Compound, Space group, System, Functional, Remark, (+/0) defect level above the top of the valence band [eV]
cubic As₆N₁₂OZn₄, I-43m, Nᵢ, ML-r2SCAN with HSE06 band edges, further charges may be stable, 1.34
orthorhombic N₅Ta₃, Cmcm, Liᵢ, ML-r2SCAN with HSE06 band edges, further charges may be stable, 2.28
triclinic ordered Hf₀.₅Zr₀.₅O₂, P-1, N_O, ML-hybrid DFT (HSE06), further charges may be stable, 1.80
orthorhombic LiO₈Pa₂U, F222, Nb_Li, ML-r2SCAN with HSE06 band edges, further charges may be stable, 2.54
orthorhombic Ba₂BiInSe₅, Cmc2₁, Sn_In, ML-DD-RSH-CAM, further charges may be stable, 1.59
tetragonal GeN₄SiZn₂, I-4, Ni_Zn, ML-r2SCAN with HSE06 band edges, further charges may be stable, 1.09
tetragonal AlBaGaTe₄, P4/nbm, Ni_Ga, ML-DD-RSH-CAM, further charges may be stable, 0.01
orthorhombic HfMg₂S₄, Pnma, Nb_Hf, ML-r2SCAN with HSE06 band edges, further charges may be stable, 1.69
tetragonal Be₃GeO₅, I4/mcm, H_O, ML-r2SCAN with HSE06 band edges, further charges may be stable, 4.06
triclinic B₄Na₄O₁₆Ti₃Zr, P1, Naᵢ, ML-hybrid DFT (HSE06), further charges may be stable, 3.96
monoclinic Ba₅SnTe₆, C2/m, Cl_Te, ML-r2SCAN+rVV10 with HSE06 band edges, further charges may be stable, 2.25
BaSrPaVS6, P21/c, S on V's site, ML-r2SCAN+rVV10 with HSE06 band edges, further charges may be stable, 0.62
K4Bi3SbO12, #2, substitutional thulium on the potassium site, ML-hybrid DFT (HSE06), further charges may be stable; 4f levels left out, 2.33
orthorhombic ordered Sn₀.₂₅Ge₀.₇₅O₂, Immm, Sb_Ge, ML-r2SCAN with HSE06 band edges, further charges may be stable, 3.27
orthorhombic AgO₂Rb₃, Ibam, Y_Rb, ML-r2SCAN with HSE06 band edges, further charges may be stable, 1.99
tetragonal Li₈N₂Te, I4₁md, Ni_Li, ML-hybrid DFT (HSE06), further charges may be stable, 1.24
LuTaO4, C2/c, O vacancy, ML-DD-RSH-CAM, further charges may be stable, 4.67
SrS3, P-421m, P on S's site, ML-DD-RSH-CAM, further charges may be stable, 0.78
MgBeSn2As4, I-4, Ti on Mg's site, ML-r2SCAN+rVV10 with HSE06 band edges, further charges may be stable, 0.84
trigonal BBrO₃Pb₂, P321, Sc_Pb, ML-r2SCAN with HSE06 band edges, further charges may be stable, 3.58
rhombohedral BaO₃Zr, R-3c, Er_Ba, ML-r2SCAN with HSE06 band edges, further charges may be stable; 4f levels left out, 4.66
triclinic P₁₀Si₇Sr, P1, Vac_P, ML-r2SCAN with HSE06 band edges, further charges may be stable, 0.98
Mg4Se3S, Pmn21, F on S's site, ML-r2SCAN+rVV10 with HSE06 band edges, further charges may be stable, 2.98
cubic P, Fd-3m, Liᵢ, ML-r2SCAN with HSE06 band edges, further charges may be stable, 1.06
orthorhombic InK₃Sb₂, Ibam, Vac_K, ML-r2SCAN+rVV10 with HSE06 band edges, further charges may be stable, 0.12
HfGeO4, I41/a, Hf vacancy, ML-r2SCAN with HSE06 band edges, further charges may be stable, 1.41
tetragonal Ag₄GeO₄, P4₂/n, Agᵢ, ML-r2SCAN with HSE06 band edges, further charges may be stable, 1.45
monoclinic Al₄P₆S₁₈, C2, F_S, ML-hybrid DFT (HSE06), further charges may be stable, 1.43
trigonal ordered Mg₀.₅Cd₀.₅Se, P3m1, Ca_Mg, ML-hybrid DFT (HSE06), further charges may be stable, 0.01
tetragonal Ag₂AlGaTe₄, I-4, vanadium substitutional on gallium, ML-r2SCAN+rVV10 with HSE06 band edges, further charges may be stable, 0.01
cubic PbSe, Fm-3m, Br_Se, ML-r2SCAN+rVV10 with HSE06 band edges, further charges may be stable, 0.74
cubic Li₃NbO₄, I-43m, N_O, ML-r2SCAN with HSE06 band edges, further charges may be stable, 1.79